Calculated results with some random noise added

ferroelectric orthorhombic HfO₂, oxygen vacancy next to a strontium substitutional on hafnium (V_{O}–Sr_{Hf})
functional: approximate HSE06 hybrid DFT
transition level (2-/4-) above Ev: 5.71 eV